Machine-learning estimates, not calculations

{"compound": "quartz-type GeO2", "system": "nearest-neighbour configuration of the Ca_Ge substitutional defect and the Ni_i defect", "method": "surrogate HSE06", "remark": "shallow levels aren't counted", "thermodynamic -1/-2 level above the valence band [eV]": 4.56}
{"compound": "Sc2O3", "system": "Co atom at an interstitial site with charge +1, bixbyite", "method": "estimated r2SCAN", "rate-limiting migration barrier [eV]": 1.5}
{"compound": "GaAs", "system": "+4 state of Sn atom at an interstitial site, zinc-blende", "method": "estimated r2SCAN", "rate-limiting migration barrier [eV]": 1.78}
{"compound": "bixbyite In2O3", "system": "one Cu atom in an interstitial position and the Sn_In substitutional defect on neighbouring sites", "method": "ML-HSE06", "binding energy (Fermi level at mid-gap) [eV]": -0.48}
{"compound": "diamond cubic Si", "space_group": "Fd-3m", "system": "Bi_Si substitutional defect and one Co atom in an interstitial position on neighbouring sites", "method": "ML-predicted HSE06", "binding energy (positive if they attract) (Bi_Si(+1) + Co_i(+1) → Bi_Si–Co_i(+2)) [eV]": -0.42}
{"compound": "HfZrO4", "space_group": "Pc", "system": "Ge on Zr's site next to Mg on Hf's site, an ordered alloy", "method": "surrogate HSE06", "binding energy (attraction positive) for Ge_Zr(0) + Mg_Hf(+1) → Ge_Zr–Mg_Hf(+1) [eV]": 0.85}
{"compound": "InGaZnO4", "space_group": "P2/m", "system": "Mg substituting for Zn and substitutional P on the In site on neighbouring sites, an ordered alloy", "method": "estimated HSE06", "remark": "shallow levels aren't counted", "+2/0 ionization level above the VBM [eV]": 2.77}
{"compound": "wurtzite GaN", "space_group": "P63mc", "system": "first-neighbour pair formed by S substituting for N and Be at an interstitial site", "method": "surrogate HSE06", "binding energy (positive if they attract) (S_N(+1) + Be_i(+2) → S_N–Be_i(+3)) [eV]": -1.13}
{"compound": "B1 MgO", "system": "nearest-neighbour configuration of a vacancy left by a missing Mg atom and a single Fe interstitial", "method": "estimated HSE06", "Fermi-level-dependent binding energy at mid-gap [eV]": 2.75}
{"compound": "α-Al2O3", "system": "substitutional Zr on the Al sublattice beside Sn in place of one Al atom", "method": "ML-estimated HSE06", "binding energy (positive if they attract) (Sn_Al(-1) + Zr_Al(0) → Sn_Al–Zr_Al(-1)) [eV]": 1.14}
{"compound": "beta-Ga2O3", "space_group": "C2/m", "system": "O interstitial beside a S atom occupying an O site", "method": "surrogate HSE06", "remark": "shallow levels aren't counted", "thermodynamic charge transition level (+2/0) from the valence band [eV]": 2.34}
{"compound": "wurtzite BeO", "space_group": "P63mc", "system": "S_O substitution beside F replacing an O atom", "method": "surrogate HSE06", "energy lowering upon pairing, F_O(-3) + S_O(0) → F_O–S_O(-3) [eV]": 0.99}
{"compound": "zinc-blende InP", "space_group": "F-43m", "system": "nearest-neighbour pair of substitutional Ge on the In site and a single Cu interstitial", "method": "ML-estimated HSE06", "remark": "shallow levels aren't counted", "ε(+2/0) referenced to the valence band edge [eV]": 1.33}
{"compound": "diamond-cubic Ge", "space_group": "Fd-3m", "system": "extra, interstitial nickel atom beside gallium substituting for germanium", "method": "ML-HSE06", "binding energy when E_F lies at mid-gap [eV]": 0.11}
{"compound": "ZnS", "space_group": "F-43m", "system": "interstitially diffusing N [-3], zinc-blende", "method": "ML-estimated r2SCAN", "migration enthalpy [eV]": 1.71}
{"compound": "α-quartz SiO2", "system": "Al on Si's site next to Zn on Si's site", "method": "ML-estimated HSE06", "pair binding energy for a Fermi level at mid-gap [eV]": -1.45}
{"compound": "cubic BAs", "system": "single As vacancy in the first coordination shell of Al occupying one B site", "method": "surrogate HSE06", "binding energy of the complex formed via Al_B(0) + v_As(-1) → Al_B–v_As(-1) [eV]": 1.45}
{"compound": "4H-SiC", "system": "vacancy-assisted As on C sites (with V_C), q = +1", "method": "ML-predicted r2SCAN", "diffusion barrier [eV]": 5.12}
{"compound": "bulk 2H-WSe2", "system": "Lu substituting for W in the first coordination shell of a single Se vacancy", "method": "estimated HSE06", "remark": "shallow levels aren't counted", "+1/0 ionization level above the VBM [eV]": 0.31}
{"compound": "wurtzite ZnO", "space_group": "P63mc", "system": "In on Zn's site next to Re on Zn's site", "method": "ML-estimated HSE06", "charge-conserving binding energy for In_Zn(+1) + Re_Zn(+2) → In_Zn–Re_Zn(+3) [eV]": -0.84}
{"compound": "romarchite (SnO)", "system": "Mo replacing a Sn atom paired with W at a Sn site", "method": "ML-HSE06", "reaction energy gain for Mo_Sn(+1) + W_Sn(+1) → Mo_Sn–W_Sn(+2) [eV]": 0.22}
{"compound": "m-HfO2", "system": "complex of Mn substituting for Hf and a Cu interstitial", "method": "ML-predicted HSE06", "remark": "shallow levels aren't counted", "transition level for +3/+2 relative to the VBM [eV]": 0.55}
{"compound": "BN", "space_group": "F-43m", "system": "1NN complex of a single Y atom replacing B with In on the B sublattice", "method": "estimated HSE06", "remark": "shallow levels aren't counted", "transition level above valence band (+2/+1) [eV]": 0.18}
{"compound": "bixbyite Y2O3", "system": "single Mn interstitial adjacent to the Al_Y substitutional defect", "method": "ML-predicted HSE06", "binding energy (positive if they attract) (Al_Y(0) + Mn_i(-1) → Al_Y–Mn_i(-1)) [eV]": 0.88}
{"compound": "diamond", "system": "K substituting for C adjacent to the Al-on-C substitution", "method": "estimated HSE06", "binding energy (Fermi level at the conduction band's bottom) [eV]": -1.16}
{"compound": "LiTaO3", "system": "+1 state of Mn(i), rhombohedral", "method": "ML-predicted r2SCAN", "rate-limiting migration barrier [eV]": 1.14}
{"compound": "sphalerite ZnSe", "system": "Cl on Se's site next to interstitial C", "method": "ML-estimated HSE06", "remark": "shallow levels aren't counted", "+2/+1 thermodynamic level (from VBM) [eV]": 0.08}
{"compound": "monoclinic ZrO2", "space_group": "P21/c", "system": "Zn on Zr's site next to a vacancy of Zr", "method": "ML-HSE06", "binding energy (positive if they attract) (Zn_Zr(-2) + v_Zr(-4) → Zn_Zr–v_Zr(-6)) [eV]": -0.98}
{"compound": "fluorite CaF2", "system": "Au atom at an interstitial site carrying total charge -1", "method": "estimated r2SCAN", "hopping barrier for long-range diffusion [eV]": 1.19}
{"compound": "zinc-blende SiGe", "space_group": "F-43m", "system": "first-neighbour pair formed by the N-on-Ge substitution and an extra F atom between lattice sites, an ordered alloy", "method": "ML-predicted HSE06", "remark": "shallow levels aren't counted", "position of the 0/-2 level above the VBM [eV]": 1.08}
{"compound": "2H-WS2", "space_group": "P63/mmc", "system": "Nb on W's site next to Y on W's site", "method": "surrogate HSE06", "remark": "shallow levels aren't counted", "ε(-1/-2) above the valence band maximum [eV]": 0.81}
{"compound": "HfSiO4", "space_group": "I41/amd", "system": "Sc on Si's site next to a vacancy of O", "method": "ML-estimated HSE06", "remark": "shallow levels aren't counted", "ε(+1/0) − E_V [eV]": 4}